Within ML-DFT (r2SCAN), a (010) slab of PdPt2Au in Pmma is found to have a surface energy per unit area of 1.48 J m-2.
CoCr2O4 in I41/amd (at 300 K) was studied in ML-r2SCAN+U, where its lattice thermal conductivity κ_pure of isotopically pure material equals 39 W/(m·K).
A (001) slab of Mg7Sc42In2Ga7Pd14 in C2 was studied in ML-DFT (r2SCAN), where its r²SCAN adsorption energy of O equals -3.34 eV.
Within ML-r2SCAN+rVV10, Li2BeI4 in Pnma is found to have a formation energy of -1.06 eV per atom.
Within ML-DFT (r2SCAN), Rb3NaLi2Po2Se in P3m1 is found to have a valence-band hole effective mass of 1.54 m_0.
Pt3Zn2Al in P-3m1 was studied in ML-DFT (r2SCAN), where its shear modulus G equals 36.7 GPa.
Within ML-DFT (r2SCAN), a film of crystalline Ru3Ni on a-HfO2 (remark: a learned potential made the glass; this method failed a lab check) is found to have an effective work function of 4.57 eV.
Within ML-r2SCAN with HSE06 band edges, a P substitutional on C in Sc4C3 in I-43d (defect formation energy minimized over growth conditions) (remark: further charges may be stable) is found to have a ΔH_f (E_F = E_VBM + E_g/2) of 1.56 eV.
Within ML-hybrid DFT (HSE06), a P-on-Li antisite in Li3BP2O8 in P-1 (remark: further charges may be stable) is found to have an ε(+/0) − E_v of 4.54 eV.
Within ML-r2SCAN+rVV10 with HSE06 band edges, Ir3Si(001) [I4/mcm]/CsCl(110) [Pm-3m] (remark: this method failed a lab check) is found to have a Schottky barrier height for electrons of 2.88 eV.
Ag2MgSnO6 in P2_1/c was studied in ML-r2SCAN and HSE06, where its static dielectric constant κ equals 13.1.
Zr6CI3Br3Cl8 in P-1 was studied in ML-hybrid DFT (HSE06), where its estimated E_g equals 1.17 eV.